All values below are estimates from a machine-learned model of what the named method would give, not calculations or measurements. Some random noise has been added.

Question: For Pt(001) deposited over B impurities at 5.6e14 cm⁻² on SrMoO₄(112) (scheelite structure) (remark: this method failed a lab check: a work of adhesion's change between two substrates), what is the relaxed separation work in estimated r2SCAN+rVV10? Answer: 0.8 J m⁻².
Result for interstitial Cl next to interstitial F in wurtzite ZnO (P63mc), estimated DFT-HSE06 level, binding energy (positive if they attract) (between neutral defects): about 1.5 eV.
System: RuAl(110)/VC(001) (rock salt structure) with a sheet density of 3.9e14 F atoms per cm² between film and substrate (remark: this method has passed no lab check, and failed one on pairs that react); functional: estimated r2SCAN+rVV10; separation energy per unit area (after relaxation, impurity kept on the side that minimizes the energy): about 1.2 J m⁻².
The estimated DFT-r2SCAN functional places the segregation energy (dopant energy at the best interface site minus that inside the semiconductor) for the HfO₁.₂₂N₀.₅₂/SiGe(100) heterointerface hosting interstitial Ag (remark: an idealized interface; a learned potential made the glass) at -1.4 eV.
With the estimated DFT-r2SCAN functional, the dopant segregation energy for an interstitial Cl atom at the interface of Zr₅Ge₃ on Si(110) (remark: an idealized interface) works out to -3.55 eV.
